Surrogate-model predictions for materials that may not exist (not calculations).

1. MnRh4Zn3 [P-3]: ML-r2SCAN bulk modulus 190 GPa